Learned estimates of DFT results for materials that may not exist (not first-principles results):

film of trigonal Sc2C(0001) on hexagonal MoS2(0001) / ML-r2SCAN+rVV10 with HSE06 band edges (remark: this method failed a lab check) / φBn 0.6 eV
Sr3Mg2O5 (strontium magnesium oxide) (Immm) / ML-r2SCAN / effective mass of holes 1.5 mₑ
Nb2IrRuSe2 (niobium iridium ruthenium selenide) (P63/m), (13-40) slab / ML-r2SCAN / E_vac − EF 4.5 eV
Mg2HgZn2Se5 (magnesium mercury zinc selenide) (C2), temperature: 300 / ML-r2SCAN / lattice contribution to the thermal conductivity at 300 K (directional average, single isotope per element, r2SCAN + BTE) 2.4 W/(m·K)
intermetallic Hf2Ti2Pd (I4/mmm) / ML-r2SCAN / ħω_p 3.6 eV
Ni3Sb4O6F6 (I-43m), neutral O vacancy, O-rich / ML-r2SCAN / formation energy E_f 3.9 eV
C3N4 (P63/m), N vacancy / an ML model of the study of a defect (r2SCAN, against HSE06's band edges) (remark: further charges may be stable) / E_form (mid-gap Fermi level, growth conditions favoring the defect) 3.3 eV
YSe3 (yttrium selenide) (Cmcm) / ML-r2SCAN+rVV10 / modulus of rigidity (G) 31 GPa
Mn (P4132), P as a dilute alloying solute / ML-r2SCAN / heat of solution ΔH_sol from the pure element -1.0 eV
S59Sb41 glass / ML-r2SCAN (remark: a learned potential made the glass) / static dielectric constant ε0 20
Mg2PtGaO6 (magnesium platinum gallium oxide) (R3) / ML-r2SCAN (remark: without LO-TO splitting) / highest phonon wavenumber at q = 0 (without LO–TO splitting) 677 1/cm
Sr2PaF11 (Ibam) / ML-optB86b-vdW / predicted Eg 1.5 eV
ZnTiO3(0001) (ilmenite structure)/Ce(111) interface / ML-r2SCAN+rVV10 with HSE06 band edges / φBn 0.8 eV
ZnS0.125Se0.875/In0.25Al0.75P on In0.125Ga0.875As(110) / ML-HSE06 with spin–orbit coupling (remark: this method failed a lab check) / CBM of the second layer relative to the first layer 0.1 eV
RbZnCl3 (rubidium zinc chloride) (Pnma) / ML-HSE06 / predicted Eg 5.7 eV
intermetallic Mn3Al12FeIr8 (P1) / ML-r2SCAN / modulus of rigidity (G) 96 GPa